{"formula": "Ni2HfGe", "sg": "P312, no. 149", "xc": "ML-r²SCAN", "resistivity ρ at 300 K [uOhm cm]": 71}
{"formula": "ScHfSi2", "sg": "P21/m", "xc": "ML-GGA-PBEsol", "resistivity ρ at 300 K [uOhm cm]": 20.9}
{"formula": "MgRu2", "sg": "Fd-3m", "xc": "ML-PBEsol + SOC", "resistivity ρ at 300 K [uOhm cm]": 40.9}
{"formula": "La6GeN", "sg": "P-31c, no. 163", "xc": "ML-r²SCAN", "resistivity ρ at 300 K [uOhm cm]": 247}
{"formula": "Ta4Ti3Ni4Pt7", "sg": "Fmm2", "xc": "ML-r²SCAN", "resistivity ρ at 300 K [uOhm cm]": 41.6}
{"formula": "W2Be2C3", "sg": "P63mc, no. 186", "xc": "ML-r²SCAN", "resistivity ρ at 300 K [uOhm cm]": 25.5}
{"formula": "Ca4Zn2GaFe3RuC6", "sg": "R-3m", "xc": "ML-GGA-PBEsol", "resistivity ρ at 300 K [uOhm cm]": 65}
{"formula": "Fe8Pd", "sg": "I4/mmm, no. 139", "xc": "ML-GGA-PBEsol", "resistivity ρ at 300 K [uOhm cm]": 7.0}
{"formula": "Ca2RhAu", "sg": "P4/mmm, no. 123", "xc": "ML-r²SCAN", "resistivity ρ at 300 K [uOhm cm]": 10.2}
{"formula": "KTlSc4Te8", "sg": "C2/m, no. 12", "xc": "ML-GGA-PBEsol", "resistivity ρ at 300 K [uOhm cm]": 82}
{"formula": "Zn3Au2Nb", "sg": "R32, no. 155", "xc": "ML-r²SCAN", "resistivity ρ at 300 K [uOhm cm]": 27.2}
{"formula": "Sr2PdGaAs2", "sg": "P-6m2, no. 187", "xc": "ML-PBEsol + SOC", "resistivity ρ at 300 K [uOhm cm]": 45.0}
{"formula": "Sc3Si2SnSe3", "sg": "P-62m", "xc": "ML-r²SCAN", "resistivity ρ at 300 K [uOhm cm]": 36.1}
{"formula": "BaScGe", "sg": "P4bm, no. 100", "xc": "ML-PBEsol + SOC", "resistivity ρ at 300 K [uOhm cm]": 129}
{"formula": "HfW3", "sg": "Imma, no. 74", "xc": "ML-r²SCAN", "resistivity ρ at 300 K [uOhm cm]": 10.3}
{"formula": "Hf3Mn4Ru2", "sg": "P-62m", "xc": "ML-GGA-PBEsol", "resistivity ρ at 300 K [uOhm cm]": 127}
{"formula": "LaSc2O4", "sg": "Fd-3m", "xc": "ML-r²SCAN", "resistivity ρ at 300 K [uOhm cm]": 72}
{"formula": "Y5BS4", "sg": "I4/m", "xc": "ML-GGA-PBEsol", "resistivity ρ at 300 K [uOhm cm]": 20.8}
{"formula": "SbCu2Se3", "sg": "Pmmn, no. 59", "xc": "ML-GGA-PBEsol", "resistivity ρ at 300 K [uOhm cm]": 69}
{"formula": "TbMn5Ge2C", "sg": "P63/mmc, no. 194", "xc": "ML-r²SCAN", "resistivity ρ at 300 K [uOhm cm]": 82}
{"formula": "Zr3GeC", "sg": "Cmcm, no. 63", "xc": "ML-GGA-PBEsol", "resistivity ρ at 300 K [uOhm cm]": 30.5}
{"formula": "NbV2", "sg": "Fd-3m, no. 227", "xc": "ML-r²SCAN", "resistivity ρ at 300 K [uOhm cm]": 90}
{"formula": "Ca2Ni3Ge", "sg": "P1, no. 1", "xc": "ML-GGA-PBEsol", "resistivity ρ at 300 K [uOhm cm]": 41.5}
{"formula": "BaNi2Hf2", "sg": "Cmcm, no. 63", "xc": "ML-r²SCAN", "resistivity ρ at 300 K [uOhm cm]": 43.4}